ML-DFT-r2SCAN gives non-crystalline Si-Al-Ti-O (cation ratio Si:Al:Ti = 63:35:2) (remark: a learned potential made the glass) a predicted gap with tail states of 3.78 eV.